ML estimates for known or invented materials.

When amorphous In4S85Te11 is calculated with ML-r2SCAN with HSE06's shift (remark: a learned potential made the glass; this method failed a lab check), the predicted Tauc gap is 1.59 eV.

When amorphous (ZrO2)0.531(HfO2)0.449(Na2O)0.02 is calculated with ML-r2SCAN with HSE06's shift (remark: a learned potential made the glass; this method failed a lab check), the predicted Tauc gap is 5.19 eV.

We ran ML-r2SCAN with HSE06's shift on amorphous Si0.74Ca0.16Al0.1O1.659N0.087 (remark: a learned potential made the glass; this method failed a lab check) and found that its predicted Tauc gap is 6.51 eV.

We ran ML-r2SCAN with HSE06's shift on amorphous La0.83Al0.14Ti0.03O0.606N0.606 (remark: a learned potential made the glass; this method failed a lab check) and found that its predicted Tauc gap is 2.79 eV.

We ran ML-r2SCAN with HSE06's shift on amorphous (Ga2O3)0.96(Y2O3)0.04 (remark: a learned potential made the glass; this method failed a lab check) and found that its predicted Tauc gap is 3.42 eV.

We ran ML-r2SCAN with HSE06's shift on amorphous Zn65La14B13Hf8 oxide (remark: a learned potential made the glass; this method failed a lab check) and found that its predicted Tauc gap is 3.51 eV.

When amorphous (Ga2O3)0.408(GeO2)0.38(WO3)0.211 is calculated with ML-r2SCAN with HSE06's shift (remark: a learned potential made the glass; this method failed a lab check), the predicted Tauc gap is 4.29 eV.

We ran ML-r2SCAN with HSE06's shift on amorphous Ga18Ag9Si39S34 (remark: a learned potential made the glass; this method failed a lab check) and found that its predicted Tauc gap is 1.08 eV.

We ran ML-r2SCAN with HSE06's shift on amorphous P6Te53Se41 (remark: a learned potential made the glass; this method failed a lab check) and found that its predicted Tauc gap is 0.69 eV.

When amorphous (ZrO2)0.636(La2O3)0.299(HfO2)0.065 is calculated with ML-r2SCAN with HSE06's shift (remark: a learned potential made the glass; this method failed a lab check), the predicted Tauc gap is 5.22 eV.

We ran ML-r2SCAN with HSE06's shift on amorphous (SiO2)0.67(GeO2)0.33 (remark: a learned potential made the glass; this method failed a lab check) and found that its predicted Tauc gap is 5.90 eV.

We ran ML-r2SCAN with HSE06's shift on amorphous Fe96P4 oxide (remark: a learned potential made the glass; this method failed a lab check) and found that its predicted Tauc gap is 3.83 eV.

We ran ML-r2SCAN with HSE06's shift on amorphous Si0.73Al0.27O1.475N0.26 (remark: a learned potential made the glass; this method failed a lab check) and found that its predicted Tauc gap is 6.03 eV.

When amorphous Si0.67Ba0.24Al0.09O0.543N0.781 is calculated with ML-r2SCAN with HSE06's shift (remark: a learned potential made the glass; this method failed a lab check), the predicted Tauc gap is 4.34 eV.

When amorphous (Y2O3)0.567(HfO2)0.333(Al2O3)0.1 is calculated with ML-r2SCAN with HSE06's shift (remark: a learned potential made the glass; this method failed a lab check), the predicted Tauc gap is 5.48 eV.

When amorphous W32As15Se53 is calculated with ML-r2SCAN with HSE06's shift (remark: a learned potential made the glass; this method failed a lab check), the predicted Tauc gap is 1.86 eV.